Compound & Space group & Functional & Resistivity times mean free path along worst axis [×10⁻¹⁶ Ω m²] \\
\hline
Ti-Mo-Mn compound Ti$_{4}$MoMn$_{5}$ & P4/mmm & ML-DFT-r2SCAN & 34.4 \\
Ta-Mo compound TaMo & Imma & ML-DFT-r2SCAN & 10.2 \\
La-Ag-Al compound La$_{6}$Ag$_{2}$Al & Immm & ML-DFT-r2SCAN & 35.6 \\
Ca-Ni compound Ca$_{4}$Ni & Cmce & ML-r2SCAN+rVV10 & 32.3 \\
Ca-Ga-Hg-Pb compound Ca$_{40}$Ga$_{10}$Hg$_{2}$Pb$_{3}$ & P6$_{3}$mc & ML-DFT-r2SCAN & 130 \\
PtRu$_{3}$Ni$_{2}$InY$_{9}$ & P4/mmm & ML-DFT-r2SCAN & 22.0 \\
nickel zinc silicide Ni$_{5}$Zn$_{2}$Si & I4/mmm & ML-DFT-r2SCAN & 12.9 \\
Al$_{8}$LaCa$_{5}$Sr$_{8}$Ba & P$\bar{3}$m1 & ML-DFT-r2SCAN & 75 \\